Estimates from a network trained on simulations for materials that may not exist (not first-principles results).

With ML-DFT-r2SCAN, we obtain for the neutral point defect V(Fe) in Fe2Ca3Ti in Cmmm (Fe-rich chemical potentials) a defect formation energy of 0.52 eV.
Calculations on the neutral point defect V(S) in Mg5O4S in I-4 (S-rich chemical potentials) with ML-r²SCAN+rVV10 yield a defect formation energy of 5.32 eV.
Calculations on the neutral point defect V(Ni) in Ni3Ti2Si3 in P63/mcm (Ni-rich chemical potentials) with ML-DFT-r2SCAN yield a defect formation energy of 1.49 eV.
Calculations on a neutral O vacancy in Bi3SbO7 in P-1 (O-rich) with ML-DFT-r2SCAN yield a defect formation energy of 2.95 eV.
Calculations on a neutral N vacancy in Li32ScTa15N31 in Cm (N-rich) with ML-DFT-r2SCAN yield a defect formation energy of 3.71 eV.
With ML-DFT-r2SCAN, we obtain for the neutral point defect V(Al) in BaAu2Al9 in P6/mmm (Al-rich chemical potentials) a defect formation energy of 0.24 eV.
With ML-DFT-r2SCAN, we obtain for the neutral point defect V(Ge) in ordered Ga3Si1.75Ge5.25 in Pmm2 (Ge-rich chemical potentials) a defect formation energy of 2.25 eV.
With ML-r²SCAN+rVV10, we obtain for the neutral point defect V(Sb) in ZnSb4O7 in P-3m1 (Sb-rich chemical potentials) a defect formation energy of 4.15 eV.
Calculations on a neutral Ir vacancy in Sc8IrIn2 in Immm (Ir-rich) with ML-DFT-PBEsol yield a defect formation energy of 3.84 eV.
With ML-DFT-r2SCAN, we obtain for the neutral point defect V(Pd) in Fr2Pd3Se4 in C2 (Pd-rich chemical potentials) a defect formation energy of 1.75 eV.
With ML-DFT-r2SCAN, we obtain for the neutral point defect V(Te) in Cs6Be2HgGe3Te12 in I-42m (Te-rich chemical potentials) a defect formation energy of 1.05 eV.
Calculations on a neutral N vacancy in Rb19Ti9N9 in C2/m (N-rich) with ML-DFT-r2SCAN yield a defect formation energy of 3.26 eV.